# Output of a DFT surrogate for real and hypothetical materials

With ML-r2SCAN+rVV10, we obtain for Na3PaF8 (001) (I4/mmm) deposited on LiCl (100) (Fm-3m) (remark: this method failed a lab check) a work of separation of 0.36 J/m².

Calculations on F-43m GaSb(111)A on P63/mmc V2AlC(0001), fit 2 with ML-r2SCAN+rVV10 (remark: this method failed a lab check) yield a work of separation of 3.02 J/m².

With ML-r2SCAN+rVV10, we obtain for Ag (111) (Fm-3m) deposited on Y3TaO7 (010) (C2221) (remark: this method failed a lab check) a work of separation of 0.70 J/m².

With ML-r2SCAN+rVV10, we obtain for In6WO12 (11-20) (R-3) deposited on SrTiO3 (110) (Pm-3m) (remark: this method failed a lab check) a work of separation of 1.19 J/m².

Calculations on Bi2Te3 (0001) (R-3m) deposited on NaInSe2 (01-12) (R-3m) with ML-r2SCAN+rVV10 (remark: this method failed a lab check) yield a work of separation of 0.21 J/m².

With ML-r2SCAN+rVV10, we obtain for ZnAl2O4 (110) (Fd-3m) deposited on SrS (100) (Fm-3m) (remark: this method failed a lab check) a work of separation of 0.90 J/m².

With ML-r2SCAN+rVV10, we obtain for Pna21 CdP2(100) on P-3c1 Mg4Ta2O9(0001) (remark: this method failed a lab check) a work of separation of 0.79 J/m².

Calculations on MgCl2 (0001) (P-3m1) deposited on Ca4Al6O13 (100) (I-43m) with ML-r2SCAN+rVV10 (remark: this method failed a lab check) yield a work of separation of 0.22 J/m².

With ML-r2SCAN+rVV10, we obtain for ZrN (100) (Fm-3m) deposited on YbSi2 (11-20) (P6/mmm), lattice match 3 (remark: this method failed a lab check) a work of separation of 1.59 J/m².

Calculations on NiB (110) (Cmcm) deposited on CaO (100) (Fm-3m) with ML-r2SCAN+rVV10 (remark: this method failed a lab check) yield a work of separation of 1.34 J/m².

With ML-r2SCAN+rVV10, we obtain for ScAl3N4 (010) (Cm) [wurtzite (11-20)] deposited on CdTe (110) (F-43m) (remark: this method failed a lab check) a work of separation of 0.58 J/m².

Calculations on I41md TaAs(103) on Pca21 HfO2(210) with ML-r2SCAN+rVV10 (remark: this method failed a lab check) yield a work of separation of 1.16 J/m².

With ML-r2SCAN+rVV10, we obtain for TiO2 (101) (I41/amd) deposited on Pr2O2S (0001) (P-3m1) (remark: this method failed a lab check) a work of separation of 1.31 J/m².

With ML-r2SCAN+rVV10, we obtain for LaMg3 (110) (Fm-3m) deposited on Cu (110) (Fm-3m), lattice match 2 (remark: this method failed a lab check) a work of separation of 2.60 J/m².

With ML-r2SCAN+rVV10, we obtain for R-3m PtCoO2(0001) on C2/c CaGa4O7(100) (remark: this method failed a lab check) a work of separation of 3.15 J/m².

Calculations on MgBr2 (0001) (P-3m1) deposited on RbYS2 (10-14) (R-3m) with ML-r2SCAN+rVV10 (remark: this method failed a lab check) yield a work of separation of 0.22 J/m².

Calculations on ZnSe2 (100) (Pa-3) deposited on TbTe (100) (Fm-3m) with ML-r2SCAN+rVV10 (remark: this method failed a lab check) yield a work of separation of 1.67 J/m².

With ML-r2SCAN+rVV10, we obtain for Ir (110) (Fm-3m) deposited on Li3As (0001) (P63/mmc) (remark: this method failed a lab check) a work of separation of 2.50 J/m².

With ML-r2SCAN+rVV10, we obtain for ZrIr3 (100) (Pm-3m) deposited on YCu5 (10-10) (P6/mmm) (remark: this method failed a lab check) a work of separation of 4.30 J/m².

With ML-r2SCAN+rVV10, we obtain for MoSe2 (0001) (P63/mmc) deposited on MgV2O6 (001) (C2/m) (remark: this method failed a lab check) a work of separation of 0.33 J/m².

With ML-r2SCAN+rVV10, we obtain for R-3m Ba2NF(10-14) on R-3 La4Ti3O12(10-14) (remark: this method failed a lab check) a work of separation of 1.26 J/m².

With ML-r2SCAN+rVV10, we obtain for P4/mmm FePt(001) on R-3m SrCeN2(10-14) (remark: this method failed a lab check) a work of separation of 2.27 J/m².

With ML-r2SCAN+rVV10, we obtain for RuS2 (100) (Pa-3) deposited on CdS (10-10) (P63mc) (remark: this method failed a lab check) a work of separation of 0.82 J/m².

Calculations on Li (110) (Im-3m) deposited on In2Si2O7 (110) (C2/m) with ML-r2SCAN+rVV10 (remark: this method failed a lab check) yield a work of separation of 2.27 J/m².